These calculated values have been blurred a little, so none is exact

Calculations on C on the O sublattice paired with C substituting for O at nearest-neighbour distance in polar orthorhombic HfO2 with approximate HSE06 (remark: a level of C_O–C_O may be missing) yield a transition level above valence band (+2/+1) of 3.46 eV.